Approximate values from a learned model for possibly hypothetical materials (not simulated directly)

Compound; Symmetry; Functional; Remark; Result
Hf₃PtS₈; P2; ML-r²SCANh; without LO-TO splitting; highest Γ-point phonon frequency 381 cm^-1
ZrHfAs; Pnma; ML-r²SCAN; -; modulus of elasticity in shear 75 GPa